Compound & Space group & Case & Functional & Workfunction [eV] \\
\hline
CuGeAsS(013) slab & Pmm2, orthorhombic & - & ML-DFT (LDA) & 5.2 \\
Nb2Ca2SrSi2S7(10-17) slab & R-3m, rhombohedral & - & ML-DFT-r2SCAN & 3.8 \\
Pt3AgSn6 & I4/mmm & (001) surface & ML-DFT-r2SCAN & 4.2 \\
cerium gold boride (CeAuB) & P-3m1, trigonal & (0001) facet & ML-DFT-r2SCAN & 3.1 \\